Surrogate-model predictions

1. rhombohedral MgAl2Se4 (0001)/rhombohedral RbDyO2 (10-14) interface: ML-r2SCAN+rVV10 work of separation 0.3 J/m²